Estimated by a model fitted to DFT

ML-estimated r2SCAN+rVV10 predicts that the tetragonal HgCdTe₂ (100) [zincblende (110)]/c-BN (110) interface has a work of interfacial separation of 0.27 J m-2.
ML-estimated r2SCAN+rVV10 predicts that F-43m NiMnSb(110) on Fm-3m Ac(111) has a work of interfacial separation of 2.07 J m-2.